According to ML-r²SCAN+rVV10, rhombohedral CuGaO2(01-12)/monoclinic ZrSe3(001) (remark: this method failed a lab check) has a work of separation of 0.47 J/m2. According to ML-r²SCAN+rVV10, the Al3Sc(111)/C-ended Ti3AlC(001) (antiperovskite type) interface (remark: this method failed a lab check) has a work of separation of 2.67 J/m2. At the ML-DFT-r2SCAN level, the (1 0 0) facet of HfTi3Fe9Ir3 [Pm-3n] shows a work function φ of 4.08 eV. At the ML-r²SCAN+rVV10 level, amorphous Si93Ba7 oxide (remark: a learned potential made the glass) shows a formation energy per atom of -3.01 eV per atom. At the ML-DFT-r2SCAN level, the (0 0 1) facet of V2PtS [I4/mmm] shows a work function φ of 4.73 eV. At the ML-r²SCAN with HSE06 band edges level, a phosphorus atom occupying a silicon lattice site in Hf3SiO8 [I-42m] (in the growth that favours it most) (remark: further charges may be stable) shows a defect formation enthalpy with the Fermi energy at midgap of -0.47 eV. According to ML-RPBE, the (0 0 1) facet of CsAlIn3SnB4P3 [P-1] has an O adsorption energy (RPBE) of 0.78 eV. At the ML-DFT-r2SCAN level, the (2 1 0) facet of NdGa2As2 [P2/m] (from the bulk band edges) (remark: 4f levels left out) shows an E_vac − E_VBM of 4.00 eV. At the ML-DFT-r2SCAN level, NaPtO3 [P-62m] shows a bulk modulus B_0 of 83 GPa. At the ML-r²SCAN+rVV10 level, Na3La2TiSe6 [C2/m] shows a predicted E_gap of 0.68 eV. According to ML-r²SCAN+rVV10 with HSE06 band edges, cubic SrF2(111) covered by rock-salt ErAs(100) (remark: this method failed a lab check; 4f levels left out) has an electron Schottky barrier of 2.33 eV. At the ML-DFT-r2SCAN level, the (11-23) facet of NaScTe2 [R-3m] shows an adsorption energy of OOH calculated with the r²SCAN functional of 3.37 eV. At the ML-r²SCAN+U+rVV10 level, RbAgMnCl4 [P-1] shows a conduction-band effective mass of 0.49 m_e. According to ML-G0W0 with spin-orbit coupling, CsLaS2 [R-3m] has a predicted E_gap of 3.93 eV. At the ML-DFT-HSE06 level, the (1 1 2) facet of GaNbO4 [I4_1/a] (from the bulk band edges) shows an E_vac − E_VBM of 8.74 eV. According to ML-r²SCAN+rVV10, the Ga(010)/Mo-ended Mo2B(001) (CuAl2 type) interface (remark: this method failed a lab check) has a work of separation of 3.60 J/m2.